Estimates, from a fitted model

# ML-estimated phononic thermal conductivity [W/m·K]
BaP3: 1.8
Tl3SbSe3: 0.38
Zr5Ni0.27Sb2.73: 4.0
Ba3Li3Sm2Ga2Sb7: 1.4
RhP0.7Sb2.3: 7.9
CeNi0.6848S1.0272As2: 2.9
Na2Be5Sb4: 4.1
TbAl10.64Cu1.36: 2.8
Yb0.235Gd0.705Fe4Sb12.07: 1.2
V0.8Ta0.2B2: 43
Y2NbNiO7: 3.3
CuIn0.52Al0.48Te2: 4.3
P-3m1 Bi2EuCd2: 1.3
Cmc2_1 Ba2ZnP2: 1.4
CsBSb4: 1.0
Sb1.4Bi0.6O3: 1.2
BiS: 0.72
PSi3: 25
LuMg2As2: 5.1
MgZn(CuSb)2: 2.0
Nd5Al2Bi6: 2.4
ZrCo0.9Ru0.1Sb: 8
La2Au3O5: 4.8
K2TeO2: 1.7
Ca5AlGaSe6: 1.5
P6_3/mmc AgSbZn: 0.9
CdBiSO: 1.4
La0.17Ce0.68Fe4Sb12: 1.4
Fm-3m CsTe2Bi: 0.71
Im-3 La0.89Rh0.1Fe3.9Sb12.02: 1.5
LiMnP: 5.6
PbBi4S7: 1.0